| compound | space group | case | theory | remark | result |
|---|---|---|---|---|---|
| Ga2GeSe | I4/mmm, no. 139 | - | ML-r2SCANh | - | static εr 16 |
| Al0.3125Ga0.6875As0.6875Sb0.3125/Al0.6875Ga0.3125As0.4375Sb0.5625 grown on InP(001) | - | - | ML-HSE06 + spin-orbit coupling | this method failed a lab check | ΔEc (Al0.6875Ga0.3125As0.4375Sb0.5625 relative to Al0.3125Ga0.6875As0.6875Sb0.3125) 0.4 eV |
| Al0.8La0.2O0.83N0.447 glass | - | - | ML-r2SCAN+rVV10 | a learned potential made the glass | formation energy E_f -2.6 eV atom⁻¹ |
| germanium carbide (GeC) | F-43m, no. 216 | temperature: 300 | ML-r²SCAN | - | mean κ_lat at 300 K with no phonon–isotope scattering (r2SCAN phonon BTE) 323 W/m-K |
| Mg2NiAsSi2 | P312, no. 149 | - | ML-r²SCAN | - | shear modulus 39 GPa |
| YIrSi (100) | P4332, no. 212 | - | ML-RPBE | - | S adsorption energy (RPBE) -2.5 eV |
| Li2SnGeI3Br3 | P21/m, no. 11 | - | ML-r2SCAN+rVV10 | without LO-TO splitting | highest phonon wavenumber at q = 0 (without LO–TO splitting) 314 1/cm |
| Ag2Pt3Pd6Sn (113) | P4/mmm, no. 123 | - | ML-r²SCAN | - | surface energy σ 1.5 J m⁻² |
| amorphous B2Mg2O5 on GaN | - | - | ML-r2SCAN with hybrid band edges | a learned potential made the glass; this method failed a lab check | ΔEc (B2Mg2O5 relative to GaN) 3.1 eV |
| amorphous Te50Ge12Ga15S23 | - | - | an ML model of a learned potential | - | density ρ 4.8 g/cm^3 |
| cesium auride (CsAu) | I41/acd, no. 142 | neutral cesium vacancy defect, Cs-rich growth conditions | ML-r2SCAN+rVV10 | - | ΔEf 2.5 eV |
| Ca2BiF | P21/c, no. 14 | fluorine-site selenium, optimal growth conditions for forming the defect | ML-r2SCAN+rVV10 with HSE06 band edges | further charges may be stable | formation energy ΔEf with the Fermi level at the center of the bandgap 1.6 eV |
| a-SiO2/a-HfO2 interface with SmO_x interlayer (Sm dose 10.9×10¹⁴ cm⁻²) | - | - | ML-r²SCAN | a learned potential made the glass; this method failed a lab check; the HfO2 is largely crystalline | Vt shift -0.49 V |
| Al2TaS6 | P-31m, no. 162 | - | ML-r²SCAN | - | Drude plasma energy ħΩ_p 2.2 eV |
| YAu11Zn | C2/m | - | ML-r²SCAN | - | Drude plasma energy ħΩ_p 5.0 eV |
| single-layer SnS on a Td-WTe2 electrode | - | - | ML-r2SCAN+rVV10 with HSE06 band edges | this method failed a lab check | n-SBH 1.6 eV |
| ZnNi2O (100) | Pmma, no. 51 | - | ML-r²SCAN | - | WF 4.8 eV |
| LiHf13 | Fm-3c | - | ML-r²SCAN | - | Drude plasma energy ħΩ_p 2.3 eV |
| AlV2Ge2AsW2 | P63/mmc, no. 194 | - | ML-GGA-PBEsol | - | predicted band gap 0.0 eV |
| Be2V2O7 | Pnma | - | ML-r²SCAN | - | ε_elec from r2SCAN 4.0 |
| Ba3MgNp2O9 | C2, no. 5 | - | ML-HSE06, on the structure from r2SCAN+U | - | ion-clamped dielectric constant 4.1 |
| Tl2GeCl4 | C2/m | - | ML-r2SCAN+rVV10 | - | effective mass of electrons 0.5 m_0 |
| Sr2ScB2 | Amm2 | - | ML-r²SCAN | - | Drude plasma energy ħΩ_p 2.8 eV |
| Pd2Pt9In | P4/mmm | - | ML-r²SCAN | - | formation enthalpy -0.2 eV atom⁻¹ |